an ML model of the study of adsorption in HSE06+D4 (starting from r²SCAN's structures) predicts that the (010) surface of orthorhombic B3 In2 N5 (Pmn21, No. 31) has an adsorption energy of Cl by HSE06+D4 of -0.21 eV. ML-HSE06+SOC gives the InAs/Ga0.625Al0.375Sb heterojunction, strained to InP (001) (remark: this method failed a lab check) an electron barrier from the first layer into the second of 1.09 eV.